Estimated by a model fitted to DFT

According to estimated r2SCAN+rVV10, Sb(0001) on N-ended Ta2N(11−21) (ε-Fe2N structure) (remark: this method has passed no lab check, and failed one on pairs that react) has a work of separation W_sep of 0.63 J/m².

According to estimated r2SCAN+rVV10, the tetragonal CuAu(101)/NaCl-type KH(110) interface (remark: this method failed a lab check: work of separation) has a work of separation W_sep of 0.93 J/m².

According to estimated r2SCAN+rVV10, the monoclinic TaAs2(20-1)/tetragonal Ni2B(101) interface has a work of separation W_sep of 2.71 J/m².

At the estimated r2SCAN+rVV10 level, P-4m2 AlInAs2(112) [zincblende (110)] on I4/mmm Na2HgO2(001) shows a work of separation W_sep of 0.37 J/m².

According to estimated r2SCAN+rVV10, the trigonal MgCl2(0001)/rhombohedral CrBr3(0001) interface has a work of separation W_sep of 0.21 J/m².

According to estimated r2SCAN+rVV10, Fd-3m ZrW2(111) on I4/mmm Gd2BiO2(001) has a work of separation W_sep of 3.29 J/m².

At the estimated r2SCAN+rVV10 level, the orthorhombic CoB(210)/hexagonal TlInS2(10-12) interface (remark: this method failed a lab check: work of separation) shows a work of separation W_sep of 1.5 J/m².

At the estimated r2SCAN+rVV10 level, the cubic V3Sb(110)/tetragonal TiAl(101) interface shows a work of separation W_sep of 4.24 J/m².

According to estimated r2SCAN+rVV10, a film of Na(110) on TaN-terminated Ta2N(−12−11) (remark: this method has passed no lab check, and failed one on pairs that react) has a work of separation W_sep of 1.21 J/m².

According to estimated r2SCAN+rVV10, the 3C-Ag(110)/Nowotny–Juza LiZnN(110) interface (remark: this method failed a lab check: work of separation) has a work of separation W_sep of 1.38 J/m².

At the estimated r2SCAN+rVV10 level, the hexagonal C(0001)/cubic BaTe(100) interface (remark: this method failed a lab check: work of separation) shows a work of separation W_sep of 0.26 J/m².

According to estimated r2SCAN+rVV10, P4/nmm CuMnAs(001) on P63/mmc Mg(10-10) has a work of separation W_sep of 2.33 J/m².

According to estimated r2SCAN+rVV10, a film of W(110) on SnO2(101) (remark: this method failed a lab check: a work of adhesion's change between two substrates) has a work of separation W_sep of 3.81 J/m².

According to estimated r2SCAN+rVV10, the t-ZrO2(101)/wurtzite-stannite Cu2HgSiSe4(110) interface has a work of separation W_sep of 0.4 J/m².

At the estimated r2SCAN+rVV10 level, the B2 PrHg(110)/cubic MgAu(111) interface shows a work of separation W_sep of 1.94 J/m².

At the estimated r2SCAN+rVV10 level, R3m NiS(02-21) on I41/amd Zr9S2(101) shows a work of separation W_sep of 4.2 J/m².